Compound; Symmetry; Case; Functional; Result
Sc4Pd2ZnAu; R-3m; -; ML-r2SCAN; C12 86 GPa
monoclinic SnP₄; #15; neutral phosphorus-site vacancy, μ_P at the P-rich limit; ML-r2SCAN; ΔM_tot 0.43 μ_B
Li(110)–Al-terminated 211 MAX-structured Ta₂AlC(0001) interface; -; -; ML-r²SCAN+rVV10; interfacial spacing d 2.19 Å
(110)-oriented orthorhombic Cd₂CaS₃ surface; #44; -; ML-r2SCAN; tensile surface stress τ averaged over in-plane directions 0.16 N/m
SrGaSi5O2N7; P1; -; ML-r2SCAN; average energy of the polar longitudinal-optic modes 49.0 meV
tetragonal GdBi(AsO₄)₂; #119; -; ML-r2SCAN; E_bind of the hole polaron 205 meV
triclinic Y₂Mg₂As₃P₃; #1; -; ML-r²SCAN and r²SCAN+rVV10; refractive index n 3.49
monoclinic KAlGe₂O₆; #15; -; ML-HSE06; predicted band gap with SOC 5.26 eV